Estimates, from a fitted model

Each compound, then its ML-estimated linear thermal expansion coefficient [10⁻⁶ K⁻¹]
Ca2Y2SiO7 = 9
GdY2TaAl2O10 = 7.4
La4SrS6O = 13
Nb2Ge = 9
Ti2AuN = 10
Sc4SiOsO10 = 6.8
ZnN2 = 11
RbAl = 33
F10Mg2Pt3 = 13
SeMn2B4 (Immm) = 10
Ca0.8Ba0.2O = 13
Cl3N = 37
LaSc0.96Mg0.04O3 = 9
MgFeAg2WF13 = 16
Yb2PtSn2O9 = 7.1
Ir6AlGeC4 = 7.2
TiB1.92Ga0.05 = 7.2
Rh0.2275Ni0.6825Se2 = 13
Pr3AsGeO9 = 8
Ir0.81Re0.19 = 5.7
Mn2Sn2.7Ir0.3 = 18
LiPd3O6 = 11
Zr0.5B0.5Ru0.96 = 7.3
BaGa2GeS5.99Se0.01 = 11
TiN0.2O1.8 = 9
RbAuTe2O8 = 15
CeSn2 = 16
TaBiMoO6 = 5.9
Co2CSe = 12
Y1.9Zn0.1O3 = 9
PtZrF6 = 25
BiCO3F = 18